PdPtSn$_{4}$ in P4/m, tetragonal by ML-r2SCAN => cohesive energy (E$_{coh}$) 4.15 eV atom⁻¹
TiNH in R$\bar{3}$m, rhombohedral by ML-r2SCAN => cohesive energy (E$_{coh}$) 4.96 eV atom⁻¹
Cs2TlPF6 in P21/c by ML-r2SCAN+rVV10 => cohesive energy (E$_{coh}$) 3.98 eV atom⁻¹
Sc$_{5}$Mg$_{4}$Si in C2/m, monoclinic by ML-r2SCAN => cohesive energy (E$_{coh}$) 3.38 eV atom⁻¹
AlZrNb$_{4}$Cu$_{3}$ in P4/nmm, tetragonal by ML-r2SCAN => cohesive energy (E$_{coh}$) 5.30 eV atom⁻¹
La$_{5}$Ge$_{2}$Ga$_{5}$ in C2/m, monoclinic by ML-r2SCAN => cohesive energy (E$_{coh}$) 4.25 eV atom⁻¹
GaCr$_{5}$Se$_{8}$ in C2/m, monoclinic by ML-r2SCAN => cohesive energy (E$_{coh}$) 3.66 eV atom⁻¹
Mo$_{3}$Sn$_{2}$N in P4$_{1}$32, cubic by ML-r2SCAN => cohesive energy (E$_{coh}$) 4.67 eV atom⁻¹
InRuS$_{4}$ in Pc, monoclinic by ML-r2SCAN => cohesive energy (E$_{coh}$) 3.97 eV atom⁻¹
BeCd$_{2}$ZnTe$_{4}$ in I$\bar{4}$2m, tetragonal by ML-r2SCAN+rVV10 => cohesive energy (E$_{coh}$) 2.72 eV atom⁻¹
LiTl$_{2}$Rh$_{3}$O$_{8}$ in R3m, rhombohedral by ML-r2SCAN => cohesive energy (E$_{coh}$) 4.23 eV atom⁻¹
Ba$_{2}$Pd$_{6}$TiSb in C2/m, monoclinic by ML-r2SCAN => cohesive energy (E$_{coh}$) 4.25 eV atom⁻¹
SrU$_{4}$Ni$_{3}$C$_{8}$ in P4/nmm, tetragonal by ML-r2SCAN => cohesive energy (E$_{coh}$) 6.46 eV atom⁻¹
Ca$_{8}$NiZn$_{2}$ in C2/m, monoclinic by ML-r2SCAN => cohesive energy (E$_{coh}$) 2.24 eV atom⁻¹
ZrSrPd$_{2}$ in Amm2, orthorhombic by ML-r2SCAN => cohesive energy (E$_{coh}$) 4.51 eV atom⁻¹
Fr$_{4}$CuAgP$_{2}$Br$_{14}$ in P$\bar{4}$, tetragonal by ML-r2SCAN+rVV10 => cohesive energy (E$_{coh}$) 2.80 eV atom⁻¹
GaZr$_{6}$N$_{4}$ in Cmcm, orthorhombic by ML-r2SCAN => cohesive energy (E$_{coh}$) 6.67 eV atom⁻¹
CdGe$_{2}$As$_{2}$ in F222, orthorhombic by ML-r2SCAN+rVV10 => cohesive energy (E$_{coh}$) 3.15 eV atom⁻¹
TiCrMoO$_{6}$ in R3, rhombohedral by ML-r2SCAN+rVV10 => cohesive energy (E$_{coh}$) 6.15 eV atom⁻¹
Sn$_{2}$P$_{2}$O$_{5}$ in P2$_{1}$/c, monoclinic by ML-r2SCAN => cohesive energy (E$_{coh}$) 4.88 eV atom⁻¹
Sc$_{2}$TiLa$_{9}$ in I4$_{1}$md, tetragonal by ML-r2SCAN => cohesive energy (E$_{coh}$) 3.97 eV atom⁻¹
Y$_{2}$Co$_{2}$Ge$_{3}$ in Cmcm, orthorhombic by ML-r2SCAN => cohesive energy (E$_{coh}$) 4.77 eV atom⁻¹
ZrMn3Pd12 in P4/mmm by ML-r2SCAN => cohesive energy (E$_{coh}$) 4.53 eV atom⁻¹
Al$_{3}$Bi$_{2}$As$_{3}$ in P2$_{1}$/c, monoclinic by ML-r2SCAN => cohesive energy (E$_{coh}$) 3.31 eV atom⁻¹